{"formula": "AuInTe₂", "sg": "P1̄, no. 2", "case": "(101̄) surface", "xc": "ML-r²SCAN+rVV10", "ionization potential [eV]": 5.23}